In place of calculations or measurements, all entries below give a machine-learned model's estimate of what the named method would yield. Some random noise has been added.

[ML-HSE06] The binding energy (positive if they attract) (between neutral defects) for Cu_{Ge}–Sb_{Ge} in diamond-cubic germanium (#227) is 1.3 eV.
For Mn on Ge's site next to interstitial Cr in diamond-cubic Ge (Fd-3m), the Eb (> 0 is attractive) for neutral pair from neutral constituents at the ML-HSE06 level of theory is 2.69 eV.
In this work, the bulk-to-interface transfer energy (dopant energy at the best interface site minus that in the semiconductor) for Se substituting for Si at the interface that Si(111) forms with LaRh3 (remark: an idealized interface) at the ML-r²SCAN level is about -2.46 eV.
The ML-HSE06 value of the pairing energy (neutral defects, > 0 is attractive) for the complex formed by a Mn interstitial and a Ti interstitial (Mnᵢ–Tiᵢ) in anatase titanium(IV) oxide (I4₁/amd) is 0.1 eV.
According to ML-r²SCAN, the interfacial segregation energy (energy at the preferred interface site, taking the semiconductor interior as zero) for a substitutional In atom at the junction of YIr and Si(001) (remark: an idealized interface) equals -1.9 eV.
The relaxed work of adhesion for a layer of Ag(001) on a substrate of MoO2(100) with 1.3e15 atoms/cm² of H sandwiched between them (remark: not checked against measurements), according to ML-r²SCAN, is about 0.68 J/m^2.
System: a Mo dopant on a Ca site neighboring a Na interstitial defect in fluorite CaF2; functional: ML-HSE06; pairing energy (neutral defects, > 0 is attractive): 0.77 eV.
What does ML-HSE06 give for the neutral-pair binding energy (positive when the pair is more stable than its separate neutral parts) of the nearest-neighbour pair of Si at a site normally held by Se and a single S adatom in monolayer MoSe2? about 2.2 eV.
If you need the binding energy of the complex for neutral pair from neutral constituents (> 0 is attractive) for a substitutional beryllium impurity next to titanium in an interstitial position in diamond cubic Si (Fd-3m), ML-HSE06 gives 2.2 eV.
The ML-r²SCAN functional places the interfacial segregation energy (energy at the preferred interface site, taking the semiconductor interior as zero) for one Ru atom in an interstitial position at the plane of contact between amorphous Sc0.8Y0.2O1.5 and Si(001) (remark: an idealized interface; a learned potential made the glass) at -0.2 eV.
In ML-r²SCAN+rVV10, the film-substrate work of separation (including relaxation, with the impurity remaining on the surface where it is more stable) associated with Au(111) on Ta3N5(011) with an amount of F equivalent to 0.93 ML between them (remark: this method failed its lab check) is 0.83 J/m^2.
Note on the W(110)/β-gallia-structured Ga2O3(100) stack with 0.50 ML of Mn between the layers (remark: not checked against measurements): impurity-modified work of separation with ML-r²SCAN is about 1.4 J/m^2.
ML-HSE06 | Ni on B's site next to P on N's site in BN (F-43m) | Eb for neutral pair from neutral constituents (energy released on pairing) | 1.4 eV
For Ga_Si–O_i in zinc-blende Si0.5Ge0.5 (F-43m, #216, long-range-ordered alloy), we find the ML-HSE06 binding energy Eb (positive if bound) for neutral pair from neutral constituents to be about 0.8 eV.
The ML-r²SCAN number for the segregation energy of an interstitial Al atom placed at the ScSi-on-Ge(110) interface (remark: an idealized interface) is -3.2 eV.
Within the ML-r²SCAN+rVV10 approximation, the relaxed separation work for the interface between Nb(110) and Ta2B(101) containing 11.5 Mg atoms per square nanometre (remark: this method has passed no lab check, and failed one on pairs that react) takes the value 2.5 J/m^2.
For a system consisting of C-terminated W2C(110) covered first with 1.4e15 N atoms per square centimetre and then with In(101) (remark: not checked against measurements), the ML-r²SCAN relaxed film-substrate work of separation is 0.7 J/m^2.
For the interface between Ta(110) and TiN(110) containing 1 ML of B (remark: not checked against measurements), the relaxed separation work expected from ML-r²SCAN is 3.7 J/m^2.
